These calculated values have been blurred a little, so none is exact.

If approximate PBE0 is used for the (C(N) + H(i)) complex in N2OSi2 (Cmc21, No. 36), the resulting binding energy (positive if they attract) (C_N(-1) + H_i(+1) → C_N–H_i(0)) is 2.45 eV.
For the binding energy (positive if they attract) (C_O(+3) + Sr_Hf(-2) → C_O–Sr_Hf(+1)) of the (C(O) + Sr(Hf)) complex in polar orthorhombic HfO2 (Pca21, No. 29), approximate r²SCAN yields about 2.17 eV.
As for the (Sn(Si) + Vac(Si)) complex in Si, the binding energy (positive if they attract) (Sn_Si(0) + v_Si(0) → Sn_Si–v_Si(0)) with approximate HSE comes out at about 1.25 eV.
Approximate HSE puts the binding energy (positive if they attract) (Ta_Hf(0) + Zr_Hf(0) → Ta_Hf–Zr_Hf(0)) for the (Ta(Hf) + Zr(Hf)) complex in monoclinic HfO2 (P21/c, No. 14) at about 0.32 eV.
When the (Mg(Si) + Li(i)) complex in quartz (O2Si) (P3221, No. 154) is treated with approximate HSE, the binding energy (positive if they attract) (Mg_Si(-1) + Li_i(+1) → Mg_Si–Li_i(0)) is 1.69 eV.
Q: What is the approximate HSE binding energy (positive if they attract) (Sr_Zr(-2) + Y_Zr(-1) → Sr_Zr–Y_Zr(-3)) for Sr on Zr's site next to Y on Zr's site in monoclinic ZrO2 (P21/c)? A: -0.5 eV.
Approximate PBE0 puts the binding energy (positive if they attract) (Hf_Al(0) + La_Al(0) → Hf_Al–La_Al(0)) for Hf on Al's site next to La on Al's site in alpha-Al2O3 (R-3c) at 0.12 eV.
What does approximate PBE0 give for the binding energy (positive if they attract) (Zn_Al(0) + v_Al(+1) → Zn_Al–v_Al(+1)) of the (Zn(Al) + Vac(Al)) complex in α-Al2O3 (remark: Zn_Al–v_Al(+1) can rearrange into a lower defect; Zn_Al–v_Al can rearrange into a lower defect; the host may rearrange around v_Al(+1); v_Al can rearrange into a lower defect)? about 0.78 eV.
